Surrogate-model predictions

film of tetragonal Hf3Si2(110) on tetragonal BaCu2O2(100) by estimated r2SCAN+rVV10 (remark: this method failed a lab check: work of separation) => separation work 2.99 J/m²
film of trigonal dititanium oxide (0001) on rhombohedral lithium niobate (11-20) by estimated r2SCAN+rVV10 (remark: this method failed a lab check: work of separation) => separation work 3.86 J/m²
P6/mmm NbAu2(10-10) on Pnma PdGe(011) by estimated r2SCAN+rVV10 => separation work 3.39 J/m²
Fm-3m TaN(100) on Cc Ga2S3(010) by estimated r2SCAN+rVV10 (remark: this method failed a lab check: work of separation) => separation work 1.09 J/m²